Surrogate-model predictions

Q: What does ML-estimated r2SCAN+rVV10 give for P63/mmc Nd(0001) on Pm-3m RuAl(110)?
A: The work of separation is 3.4 J m⁻².

Task: estimate the ML-estimated r2SCAN+rVV10 result for the pyrite-type CuS₂(100)/orthorhombic Sb₂S₃(100) interface (remark: this method failed a lab check: work of separation).
Answer: work of separation 0.2 J m⁻²

Q: What does ML-estimated r2SCAN+rVV10 give for C2/m TaTe2(20-1) on Im-3m Mo(110)?
A: The work of separation is 1.9 J m⁻².

Q: What does ML-estimated r2SCAN+rVV10 give for Re(0001) on Ta2O5(110) (B-type pentoxide structure) (remark: this method failed a lab check: a work of adhesion's change between two substrates)?
A: The work of separation is 1.6 J m⁻².